{"formula": "LiCeBiS₄ (lithium cerium bismuth sulfide)", "sg": "Imma", "case": "(011) facet", "xc": "ML-r2SCAN+rVV10", "surface energy [J/m^2]": 0.49}
{"formula": "Ge(TeO3)2", "sg": "P21/c", "case": "N on O's site, in the growth that favours it most", "xc": "ML-r2SCAN with HSE06 band edges", "remark": "further charges may be stable", "defect formation energy with EF halfway between the VBM and CBM [eV]": 3.45}
{"formula": "amorphous La60Al22Se18 oxide", "xc": "ML-DFT-r2SCAN", "remark": "a learned potential made the glass", "ΔE_form [eV/atom]": -3.17}
{"formula": "LaRh₂In intermetallic", "sg": "P6₃/mmc", "case": "(101̄3) facet", "xc": "ML-RPBE", "adsorption energy of atomic nitrogen at the GGA-RPBE level [eV]": -0.34}
{"formula": "LaInO₃(001)/GaAs(100) heterojunction", "xc": "ML-r2SCAN+rVV10 with HSE06 band edges", "valence band offset (LaInO₃ relative to GaAs) [eV]": -2.74}
{"formula": "Sb₂Cu", "sg": "I4/mmm", "xc": "ML-DFT-r2SCAN", "formation energy [eV/atom]": 0.14}
{"formula": "Al₈CON₆", "sg": "Pmn2₁", "case": "interstitial carbon (Cᵢ), under the most favorable growth conditions for the defect", "xc": "ML-r2SCAN with HSE06 band edges", "remark": "further charges may be stable", "defect formation energy with EF halfway between the VBM and CBM [eV]": 4.97}
{"formula": "C₁₀H₉IO₂S", "sg": "P1̄", "xc": "ML-r2SCAN+rVV10", "conduction-band effective mass [m₀]": 5.3}